At the ML-r2SCAN+rVV10 level, Bi₃CaLa [No. 221] shows a density of states at the Fermi energy of 0.57 per eV per atom.

At the ML-DFT (r2SCAN) level, NiCo₄Fe₃ [No. 229] shows a density of states at the Fermi energy of 0.54 per eV per atom.